Crystal & Theory & Remark & Schottky barrier to the conduction band [eV] \\
\hline
monolayer GeSe on TiSe2 & ML-r2SCAN+rVV10 with HSE06 band edges & this method failed a lab check & 1.80 \\
1L-GaTe contacted by Rh(110) & ML-r2SCAN+rVV10 with HSE06 band edges & this method failed a lab check & 0.86 \\
1L-TiS3 contacted by Nb(100) & ML-r2SCAN+rVV10 with HSE06 band edges & this method failed a lab check & -0.01 \\
1L-WSi2N4 contacted by Sb(0001) & ML-r2SCAN+rVV10 with HSE06 band edges & this method failed a lab check & 1.22 \\